Estimated by a model fitted to DFT

[estimated r2SCAN] TiO2, mobile interstitial Se in the 0 charge state, rutile: long-range migration barrier = 1 eV
[ML-estimated r2SCAN] zinc-blende ZnSe, Be interstitial, q = +2: rate-limiting migration barrier = 0.6 eV
[ML-r2SCAN] TaC (Fm-3m), silver hopping via vacancies, rock-salt, on Ta's site, paired with a vacancy of Ta: migration barrier = 4.17 eV
[surrogate HSE06] α-Al2O3, Na_Al–V_Al complex [-5]: migration enthalpy = 2.42 eV
[ML-predicted r2SCAN] CoSi2, Zr_Si–V_Si pair, fluorite-type: diffusion barrier = 2.21 eV
[estimated r2SCAN] SrTiO3, W interstitial with charge +3, tetragonal: migration barrier = 2.2 eV
[ML-predicted r2SCAN] 4H-SiC, In_Si–V_Si pair in charge state 0: hopping barrier for long-range diffusion = 5.61 eV
[estimated r2SCAN] ZnTe (F-43m), Ga_int^+3, zinc-blende: energy barrier for diffusion (excluding formation) = 1.06 eV